Surrogate-model predictions

We ran estimated r2SCAN on the +2 state of diffusing Te interstitials in ZnO (P63mc) (wurtzite) and found that its migration energy is 0.73 eV.

We ran ML-estimated r2SCAN on Te(i), q = +2 in polar orthorhombic HfO2 and found that its migration barrier is 1.6 eV.

We ran surrogate r2SCAN on Cu substituting Al and migrating via a Al vacancy in fcc Al and found that its migration energy is 0.77 eV.

When the +3 state of interstitially diffusing Mn in LaAlO3 (R-3c) (rhombohedral) is calculated with surrogate r2SCAN, the migration enthalpy is 1.56 eV.

We ran ML-r2SCAN on Ru_int^0 in ZnTe (zinc-blende) and found that its migration enthalpy is 0.91 eV.

We ran ML-HSE06 on niobium migration by the vacancy mechanism in CaF2 (Fm-3m) (fluorite-type, on Ca's site, paired with a vacancy of Ca, charge +1) and found that its kinetic barrier to long-range diffusion is 2.87 eV.

We ran estimated HSE06 on Co in interstitial configuration in the +1 charge state in BN (F-43m) (zinc-blende) and found that its diffusion barrier is 1.35 eV.

We ran estimated HSE06 on interstitially diffusing C, q = -1 in ZnSe (F-43m) (zinc-blende) and found that its migration barrier is 1.01 eV.

When Te_O–V_O pair, q = 0 in MgO (rock-salt) is calculated with estimated r2SCAN, the diffusion barrier is 4.76 eV.

We ran ML-estimated r2SCAN meta-GGA on interstitial vanadium diffusion in tetragonal tin(II) oxide (q = +2) and found that its migration barrier is 0.92 eV.

When B on Ga moving with a neighbouring V_Ga in charge state -3 in GaP (F-43m) (zinc-blende) is calculated with surrogate r2SCAN, the long-range migration barrier is 2.37 eV.

We ran ML-predicted HSE06 on interstitial Ca in charge state +2 in WSe2 (P63/mmc) (bulk 2H) and found that its migration energy is 1.45 eV.

We ran ML-predicted r2SCAN on iron migration by the interstitial mechanism in SiGe (F-43m) (ordered zinc-blende, charge +3) and found that its migration barrier is 0.95 eV.

When N hopping via vacancies in SiC (P63mc) (4H, on C's site, paired with a vacancy of C, charge +3) is calculated with ML-r2SCAN, the migration energy is 4.25 eV.

We ran ML-r2SCAN on the Zr interstitial, q = +1 in ZnS (F-43m) (zinc-blende) and found that its kinetic barrier to long-range diffusion is 1.4 eV.

We ran ML-estimated HSE06 on Si interstitial in the 0 charge state in Ge (diamond-cubic) and found that its migration barrier is 0.68 eV.